1. monoclinic Te3W2Se7O3 in P2/m: ML-HSE06 high-frequency dielectric constant ε∞ 9.9
2. monoclinic K4Ag3BS5 in C2/c: ML-HSE06 high-frequency dielectric constant ε∞ 3.97
3. rhombohedral Ca4PtO6 in R-3c: ML-HSE06 high-frequency dielectric constant ε∞ 4.04
4. tetragonal Rb2NaTaF6 in I4/mmm: ML-HSE06 high-frequency dielectric constant ε∞ 2.17
5. rhombohedral Cu3As2O8 in R3m: ML-HSE06, on the structure from r²SCAN+U high-frequency dielectric constant ε∞ 3.68
6. Ti4Mn4ZnFeCuO16 in R3m: ML-HSE06, on the structure from r²SCAN+U high-frequency dielectric constant ε∞ 5.69
7. orthorhombic Ti3Ge2O10 in Cmm2: ML-HSE06 high-frequency dielectric constant ε∞ 5.17
8. monoclinic ordered Cs1.75K0.25CuCl4 in P21/c: ML-r²SCAN+rVV10 and HSE06 high-frequency dielectric constant ε∞ 2.77